According to ML-r2SCAN+U, SrNiPt3O8 (space group R-3m) has an energy separation to the next conduction band of the same spin of 0.05 eV.
According to ML-r2SCAN+U, BaCaCr2O8 (space group P2_1/m) has an energy separation to the next conduction band of the same spin of 0.02 eV.
According to ML-r2SCAN+U, CePuFeNiO7 (space group Fdd2) has an energy separation to the next conduction band of the same spin of 0.01 eV.
At the ML-r2SCAN meta-GGA level, Ag3InPu2Se6 (space group C2/m) shows an energy separation to the next conduction band of the same spin of 0.03 eV.
According to ML-r2SCAN meta-GGA, Y6MnGe2S14 (space group Pmn2_1) has an energy separation to the next conduction band of the same spin of 0.01 eV.
At the ML-r2SCAN+U level, BaVWO6 (space group C2) shows an energy separation to the next conduction band of the same spin of 0.08 eV.
According to ML-r2SCAN meta-GGA, AgVPO6 (space group C2/c) has an energy separation to the next conduction band of the same spin of 0.02 eV.
At the ML-r2SCAN+U level, MnSc2GaO6 (space group P1) shows an energy separation to the next conduction band of the same spin of 1.88 eV.
At the ML-r2SCAN meta-GGA level, Ga2Mo3O12 (space group Pbcn) shows an energy separation to the next conduction band of the same spin of 0.00 eV.
At the ML-r2SCAN+U level, Zn2Ni29Ir2Pb2O37 (space group Cmmm) shows an energy separation to the next conduction band of the same spin of 0.21 eV.
According to ML-r2SCAN+U+rVV10, CsMoCl6 (space group R3m) has an energy separation to the next conduction band of the same spin of 0.02 eV.
At the ML-r2SCAN meta-GGA level, Rb3Mg2Nb3VO13 (space group P4/nmm) shows an energy separation to the next conduction band of the same spin of 0.07 eV.
According to ML-r2SCAN meta-GGA, CuGaO(AsO4) (space group P2_1/c) has an energy separation to the next conduction band of the same spin of 0.00 eV.
At the ML-r2SCAN+U level, Rb3SrMgMoF10 (space group I4/mcm) shows an energy separation to the next conduction band of the same spin of 0.27 eV.
At the ML-r2SCAN meta-GGA level, KCeF6 (space group Cmc2_1) shows an energy separation to the next conduction band of the same spin of 0.01 eV.
According to ML-r2SCAN+rVV10, Cs2ScRe(CN)6 (space group Fm-3m) has an energy separation to the next conduction band of the same spin of 0.04 eV.
According to ML-r2SCAN+U, Mg14CoVO16 (space group P4/mmm) has an energy separation to the next conduction band of the same spin of 0.64 eV.
According to ML-r2SCAN meta-GGA, AgPu3Mo3F20 (space group P6_3/m) has an energy separation to the next conduction band of the same spin of 0.01 eV.
At the ML-r2SCAN+U level, Na3Fe3(NbO4)4 (space group C2/c) shows an energy separation to the next conduction band of the same spin of 0.00 eV.
According to ML-r2SCAN+U, V4(N4O13)(NO4)(N2O7) (space group P-1) has an energy separation to the next conduction band of the same spin of 0.02 eV.
At the ML-r2SCAN+U+rVV10 level, MnCo3O8 (space group R-3m) shows an energy separation to the next conduction band of the same spin of 0.08 eV.
At the ML-r2SCAN+U level, Ra6Ni7F26 (space group Immm) shows an energy separation to the next conduction band of the same spin of 0.02 eV.
According to ML-r2SCAN+U, Mg2NiSnO4 (space group P2/m) has an energy separation to the next conduction band of the same spin of 0.60 eV.
At the ML-r2SCAN+rVV10 level, Cs2KCr3Te18P6 (space group P-1) shows an energy separation to the next conduction band of the same spin of 0.03 eV.
At the ML-r2SCAN+U+rVV10 level, Cs3Mn2Br2Cl5 (space group I4/mmm) shows an energy separation to the next conduction band of the same spin of 0.02 eV.
At the ML-r2SCAN+U level, clinopyroxene CaNiGe2O6 shows an energy separation to the next conduction band of the same spin of 1.07 eV.
At the ML-r2SCAN+rVV10 level, K2RuCl5F (space group I4mm) shows an energy separation to the next conduction band of the same spin of 0.00 eV.
According to ML-r2SCAN+U, Tl10Fe5WMo4O30 (space group P-1) has an energy separation to the next conduction band of the same spin of 0.06 eV.
At the ML-r2SCAN+rVV10 level, Rb3Ce3HgTe5Se2 (space group P-4m2) shows an energy separation to the next conduction band of the same spin of 0.04 eV.
According to ML-r2SCAN+U, V2(PO4)3 (space group P-1) has an energy separation to the next conduction band of the same spin of 0.02 eV.
According to ML-r2SCAN meta-GGA, NiV4O11 (space group Cm) has an energy separation to the next conduction band of the same spin of 0.11 eV.
According to ML-r2SCAN meta-GGA, Cs2LiIrH6 (space group P-3m1) has an energy separation to the next conduction band of the same spin of 0.18 eV.